Estimates, from a fitted model

Columns: ML-estimated thermal conductivity [W/(m K)]; ML-estimated mean atomic volume [Å³]; ML-estimated Debye temperature Θ_D [kelvin]
NbNi2Te3 is 4.92 22.1 193
BeH2S8W2 is 1.82 21.0 213
AsCuTi (#216) is 3.66 14.74 344
Ba0.75Sr0.25F2 is 3.14 18.77 299
CsI4Sc is 0.52 44.0 110
FeGa2 (#70) is 3.47 13.61 407
ZnSnP0.3As1.7 is 2.47 24.7 287
Al2Mn2Nb4S15 is 1.83 20.3 316
NaY0.99Er0.01F4 (I41/a) is 4.68 12.81 404
Hg3Sn0.6Si1.4S2 is 2.43 23.7 142
Ag3Al7Sn is 43.7 17.94 320
O8RbW2Y is 2.81 13.50 315
Mn0.75Zn0.25Sb is 9.8 22.8 250
Ag9S5Tl is 0.219 20.3 150
AsNiZr2 is 11.7 17.52 356
KMo2O8Y is 3.06 14.64 321
BaGa2GeO6 is 2.66 13.54 428
Ba2Na9In3Se11 is 0.70 27.4 202
RbAg2I3 (Pnma) is 0.163 37.8 95.6
Al8Pd4Sr (#139) is 31.4 16.89 390
FeNbS4 is 5.1 18.50 310
CsSr4P3 is 1.32 33.4 203
B0.12Ga1.88O3 is 5.1 10.77 531
Co0.8Pd0.2Fe2O4 is 7.0 10.60 495
NdAgMgAs2 is 1.84 22.7 277
NiRh2O4 is 7.5 10.78 367
H2O3Sn2 is 1.95 14.52 237
PbS2 is 1.46 23.6 206
HfLi2O6Se is 3.27 10.50 520
CaZr0.85Sm0.15O3 is 2.34 13.20 573
Sm2Zr2O6.92S0.08 is 1.82 13.64 508
Se5Zr is 2.14 25.7 166